At the ML-r²SCAN level, Sc8Ag2Zn [C2/m] shows a plasma frequency of 1.48 eV.
At the ML-r²SCAN level, SrScPd2 [P4/mmm] shows a plasma frequency of 5.07 eV.